These calculated values have been blurred a little, so none is exact.

With approximate PBE0, the pair binding energy (positive means attraction) for C(O)^•••• + Zr(Al)^• ⇌ (C(O)–Zr(Al))^••••• for the C-Zr pair (C(O)–Zr(Al)) in α-Al2O3 (remark: C_O–Zr_Al(+5) may not be converged; the host may rearrange around C_O–Zr_Al(+5); C_O(+4) may not be converged) is -1.09 eV.
Q: What is the approximate r²SCAN pair binding energy (positive means attraction) for Ge(Si)^× + F(i)^• ⇌ (Ge(Si)–F(i))^• for the Ge-F pair (Ge(Si)–F(i)) in Si? A: about 0.44 eV.
Note that the approximate r2SCAN+rVV10 W_sep for R-3m Sb2Te3(0001) on Pbcm PbO(100) is 0.02 J m-2.
For the Cl-O pair (Cl(O)–O(i)) in monoclinic ZrO2, approximate HSE gives the transition level ε(−/+) measured from the VBM as 2.1 eV.
In approximate r²SCAN, the lowest energy found relative to the nearest-neighbour configuration for defects 4.02 Å apart in charge state -3 associated with the C-Y pair (C(O)–Y(Zr)) in ordered Hf0.5Zr0.5O2 (Pc, monoclinic, ordered alloy structure) is -0.36 eV.
At the approximate r²SCAN level, the migration barrier along [1 0 0] for interstitial Pd diffusion in ordered ferroelectric Hf0.5Zr0.5O2 (Pc, monoclinic, neutral charge state) is 0.87 eV.
Entry for Ni dissolved in Cu at 400 K: approximate r²SCAN strongest segregation energy = -0.25 eV.
Q: What is the approximate HSE pair binding energy (positive means attraction) for neutral defects for B on Ge's site next to a vacancy of Si in zinc-blende SiGe (F-43m, an ordered alloy)? A: about 0.45 eV.
If you need the bulk-to-interface segregation energy ΔE_seg (Si0.25Ge0.75 bulk reference) for C_Ge or C_Si at the Ge/Si0.25Ge0.75(001) heterointerface (0.79×10¹⁴ cm⁻²) (remark: the alloy is an ordered stand-in), approximate r²SCAN gives 0.00 eV.
For Te replacing Ge or Si at the interface between Ge and the Si(110) substrate (1.59×10¹⁴ cm⁻²), the approximate HSE segregation energy from bulk Ge is about 0.05 eV.
Property: pair binding energy (positive means attraction) for Ge(Zr)′′ + Sc(Zr)′ ⇌ (Ge(Zr)–Sc(Zr))′′′; system: the Ge-Sc pair (Ge(Zr)–Sc(Zr)) in monoclinic ZrO2; approximate r²SCAN value: about -0.01 eV.
Our approximate r²SCAN estimate of the strongest segregation energy for N dissolved in Au at 650 K is -0.51 eV.
